Approximate values from a learned model for real and hypothetical materials (not first-principles results):

With ML-r2SCAN+rVV10, we obtain for amorphous 30.3In₂O₃–40ZnO–22.1TiO₂–7.6Al₂O₃ (mol%) (remark: a learned potential made the glass) an energy of formation from the elements of -2.18 eV/atom. Calculations on amorphous W₃₉N₃₃B₁₉Ta₉ with ML-r2SCAN (remark: a learned potential made the glass) yield an energy of formation from the elements of -0.19 eV/atom. Calculations on amorphous 40.8Al₂O₃–47.9SiO₂–11.3HfO₂ (mol%) with ML-r2SCAN+rVV10 (remark: a learned potential made the glass) yield an energy of formation from the elements of -3.15 eV/atom. With ML-r2SCAN+rVV10, we obtain for amorphous Al₀.₄₁Zr₀.₃₄Ba₀.₂₅O₁.₂₆₂N₀.₁₈₉ (remark: a learned potential made the glass) an energy of formation from the elements of -3.11 eV/atom.